{"formula": "monoclinic Y₂AlN₃", "sg": "C2/m", "xc": "ML-r²SCAN", "predicted band gap [eV]": 1.47}
{"formula": "monoclinic Ca₂AgGaN", "sg": "P2₁/m", "xc": "ML-r2SCAN+rVV10", "plasma frequency [eV]": 3.40}
{"formula": "crystalline Hf₃Al/amorphous hafnium oxide", "xc": "ML-r²SCAN", "remark": "a learned potential made the glass; this method failed a lab check", "effective work function [eV]": 3.56}
{"formula": "Zr6GaC4", "sg": "P63/mmc", "xc": "ML-r²SCAN", "resistivity at 300 K [μΩ cm]": 35.4}
{"formula": "monoclinic Mg₃IrIn₃", "sg": "C2/m", "xc": "ML-r²SCAN", "plasma frequency [eV]": 4.70}
{"formula": "tetragonal CeMg₂ScHg₄Pd", "sg": "I-4m2", "xc": "ML-r²SCAN", "predicted band gap [eV]": 0.00}
{"formula": "Ni2AlSi", "sg": "P63/mmc", "xc": "ML-r²SCAN", "energy of formation [eV per atom]": -0.58}
{"formula": "cubic Li₂AgMn (110) surface", "sg": "F-43m", "xc": "ML-r²SCAN", "work function [eV]": 3.60}
{"formula": "Nb6Ge2O11", "sg": "P-3m1", "xc": "ML-r²SCAN", "bulk modulus [GPa]": 146}
{"formula": "tantalum disulfide/1L h-BN contact", "xc": "ML-r2SCAN+rVV10", "unrelaxed work of separation [J/m²]": 0.28}
{"formula": "tetragonal AgZn₂InS₄", "sg": "I-42m", "case": "strontium-on-silver substitution (SrAg), optimal growth conditions for forming the defect", "xc": "ML-r2SCAN with HSE06 band edges", "remark": "further charges may be stable", "formation energy with Fermi level in mid gap [eV]": 1.44}
{"formula": "tetragonal CaLaAlO₄", "sg": "I4mm", "xc": "ML-r2SCAN+rVV10", "mean electron mass [electron masses]": 0.61}
{"formula": "orthorhombic Sc₈InSiIr₆", "sg": "Fmmm", "xc": "ML-r²SCAN", "plasma frequency [eV]": 2.88}
{"formula": "trigonal ordered Mg₀.₅Cd₀.₅S", "sg": "P3m1", "case": "for T = 300 K", "xc": "ML-r²SCAN", "isotopically pure lattice thermal conductivity [W/(m K)]": 12.8}
{"formula": "amorphous P25Te75", "xc": "ML-r²SCAN", "remark": "a learned potential made the glass", "static dielectric constant": 33.2}
{"formula": "Al₆Ni₁₀W₆₈Zr₁₆ metallic glass", "xc": "ML-r²SCAN", "remark": "a learned potential made the glass; the modulus is about 15% above a fully relaxed glass's", "Young's modulus [GPa]": 167}
{"formula": "V in Al at 600 K", "xc": "ML-r²SCAN", "free energy of segregation to grain boundaries [eV]": -0.22}
{"formula": "Au(001) on Y2Si2O7(110) (thortveitite structure)", "xc": "ML-r2SCAN+rVV10", "remark": "this method failed a lab check", "work of separation [J/m²]": 0.77}
{"formula": "monoclinic RhPt₇B₃", "sg": "Cm", "xc": "ML-PBEsol + SOC", "resistivity at 300 K [μΩ cm]": 22.5}
{"formula": "AlLu/amorphous hafnium oxide, with 2 interfacial O atoms per nm²", "xc": "ML-r²SCAN", "remark": "a learned potential made the glass; this method failed a lab check", "effective work function [eV]": 3.40}
{"formula": "rhombohedral Na₃CaY₃Te₇", "sg": "R3m", "xc": "ML-r2SCAN+rVV10", "mean electron mass [electron masses]": 0.51}
{"formula": "monoclinic V₂Mo₃Pd", "sg": "C2/m", "xc": "ML-r²SCAN", "predicted band gap [eV]": 0.00}
{"formula": "interface of β-(AlₓGa₁₋ₓ)₂O₃ (x = 0.25) with β-AlInₓGa₁₋ₓO₃ (x = 0.5), (010) orientation, at the in-plane lattice constant of β-Ga₂O₃", "xc": "an ML model of a dielectric-dependent hybrid + SOC", "remark": "this method failed a lab check", "hole barrier from the first layer into the second [eV]": 0.12}
{"formula": "tetragonal AgAl₃Sb₂Te₂", "sg": "P-4m2", "case": "migration of the silver interstitial, ion charge: 1, path: the easiest", "xc": "ML-HSE06 on a learned potential's paths", "migration barrier [eV]": 0.16}